Estimated by a model fitted to DFT

1. MgO (Fm-3m), Sn migration by the interstitial mechanism, rock-salt, charge 0: ML-HSE06 migration barrier 0.56 eV
2. GeO2 (P3121), Se migration by the interstitial mechanism, α-quartz, charge 0: estimated r2SCAN migration barrier 0.94 eV
3. fluorite-type CoSi₂ (Fm-3m, #225), V_Si-mediated Pd_Si diffusion: ML-r2SCAN migration barrier 1.76 eV
4. rhombohedral YOF (R-3m, #166), Zr hopping between interstitial positions, neutral charge state: ML-r2SCAN migration barrier 1.45 eV
5. zinc-blende ZnSe (F-43m, #216), Ru hopping between interstitial positions, 3+ charge state: estimated r2SCAN migration barrier 1.03 eV
6. corundum Al₂O₃ (R-3c, #167), Fe hopping between interstitial positions, 1+ charge state: ML-estimated r2SCAN migration barrier 2.66 eV
7. monoclinic HfO₂ (P2₁/c, #14), Si hopping between interstitial positions, neutral charge state: ML-estimated r2SCAN migration barrier 2.24 eV
8. zinc-blende ZnS (F-43m, #216), W hopping between interstitial positions, 2+ charge state: ML-HSE06 migration barrier 1.25 eV
9. Cu2O (Pn-3m), Fe migration by the interstitial mechanism, cuprite, charge 0: ML-HSE06 migration barrier 0.51 eV
10. bixbyite Sc₂O₃ (Ia-3, #206), Sb hopping between interstitial positions, 5+ charge state: ML-predicted r2SCAN migration barrier 2.4 eV
11. fluorite-type CaF₂ (Fm-3m, #225), Mo hopping between interstitial positions, 1+ charge state: ML-predicted HSE06 migration barrier 2.11 eV
12. 3C-SiC (F-43m, #216), Ta hopping between interstitial positions, neutral charge state: surrogate r2SCAN migration barrier 1.63 eV
13. MoS2 (P63/mmc), P migration by the interstitial mechanism, bulk 2H, charge +1: estimated HSE06 migration barrier 0.9 eV
14. monoclinic ZrO₂ (P2₁/c, #14), W hopping between interstitial positions, 3+ charge state: surrogate r2SCAN migration barrier 2.62 eV
15. rhombohedral LiTaO₃ (R3c, #161), Au hopping between interstitial positions, 1- charge state: ML-predicted HSE06 migration barrier 1.05 eV
16. orthorhombic Si₂N₂O (Cmc2₁, #36), He hopping between interstitial positions, 2- charge state: surrogate r2SCAN migration barrier 1.24 eV